ML estimates for known or invented materials (not simulated directly)

When Ni (111)/SnO2 (101) (rutile structure) is calculated with ML-r²SCAN+rVV10 with HSE06 band edges, the electron barrier is 0.1 eV.

We ran ML-hybrid DFT (HSE06) on Rb5YO4 (Pmmn) and found that its estimated band gap is 3.0 eV.

We ran ML-DFT (r2SCAN) on Co2ZrP (Cmcm) and found that its bulk modulus is 199 GPa.

We ran ML-r²SCAN+rVV10 on Va_Tl^{0} in Na4TlCl6 (Cc) (under thallium-rich conditions) and found that its defect formation energy is 2.0 eV.

When the (101) surface of SrSnO3 (P42/mmc) (from the bulk band edges) is calculated with ML-r²SCAN+rVV10, the ionization potential is 5.7 eV.

When a BaGeTe2(100) slab (C2/c) is calculated with ML-DFT (r2SCAN), the ionization potential is 4.6 eV.

When amorphous Fe81P11Zr8 is calculated with ML-DFT (r2SCAN) (remark: a learned potential made the glass), the formation energy is -0.1 eV/atom.

When LaCrRuP2 (P63mc) is calculated with ML-DFT (r2SCAN), the resistivity at 300 K is 88 μΩ cm.